Compound & Theory & Remark & Result \\
\hline
InAs$_{1-x}$Sb$_x$ (x = 0.5)–Al$_{0.25}$Ga$_{0.75}$As$_{0.625}$Sb$_{0.375}$ heterointerface, strained to In$_{0.625}$Ga$_{0.375}$Sb (001) & ML-HSE06 with spin–orbit coupling & this method failed a lab check & CBM of Al$_{0.25}$Ga$_{0.75}$As$_{0.625}$Sb$_{0.375}$ relative to InAs$_{0.5}$Sb$_{0.5}$ 0.15 eV \\
In$_{0.6875}$Al$_{0.3125}$As$_{0.3125}$P$_{0.6875}$–Ge$_{1-x}$Sn$_x$ (x = 0.03125) heterointerface, strained to In$_{0.375}$Ga$_{0.625}$As (001) & ML-HSE06 with spin–orbit coupling & this method failed a lab check & CBM of Ge$_{0.96875}$Sn$_{0.03125}$ relative to In$_{0.6875}$Al$_{0.3125}$As$_{0.3125}$P$_{0.6875}$ -0.42 eV \\
MgTe–GaAs$_{1-x}$Sb$_x$ (x = 0.75) heterointerface, strained to GaSb (001) & ML-HSE06 with spin–orbit coupling & this method failed a lab check & CBM of GaAs$_{0.25}$Sb$_{0.75}$ relative to MgTe -1.10 eV \\
InAs0.5625P0.4375/GaSb on GaSb(001) & ML-HSE06 with spin–orbit coupling & this method failed a lab check & CBM of GaSb relative to InAs$_{0.5625}$P$_{0.4375}$ 0.68 eV \\